Surrogate-model predictions for real and hypothetical materials:

| compound | symmetry | case | functional | remark | formation energy at the VBM for charge state 0 [eV] |
|---|---|---|---|---|---|
| BeHg2Te3 | Cmc21 | Br dopant on a Te site, growth conditions giving the lowest defect formation energy | ML-r2SCAN+rVV10 with HSE06 band edges | further charges may be stable | 1.3 |
| Cu3VTe4 | P-43m | F on Te's site, in the growth that favours it most | ML-r2SCAN+rVV10 with HSE06 band edges | further charges may be stable | 2.2 |
| In3AsP2 | Cc | O dopant on a P site, growth conditions giving the lowest defect formation energy | ML-r2SCAN+rVV10 with HSE06 band edges | further charges may be stable | 1.9 |
| Pd3NiCaO8 | R-3m | native O interstitial, growth conditions giving the lowest defect formation energy | ML-r2SCAN with HSE06 band edges | further charges may be stable | 2.3 |
| GaAsO4 | I41/amd | native Ga interstitial, growth conditions giving the lowest defect formation energy | ML-r2SCAN with HSE06 band edges | further charges may be stable | 4.7 |
| AgGaSe2 | I-42d | Co on Ga's site, in the growth that favours it most | ML-r2SCAN+rVV10 with HSE06 band edges | further charges may be stable | 0.6 |
| ScMnO2 | R-3m | missing Mn atom, growth conditions giving the lowest defect formation energy | ML-r2SCAN with HSE06 band edges | further charges may be stable | 1.2 |
| Cu2CaS2 | P-3m1 | Cu antisite on the Ca site, growth conditions giving the lowest defect formation energy | ML-r2SCAN with HSE06 band edges | further charges may be stable | 1.1 |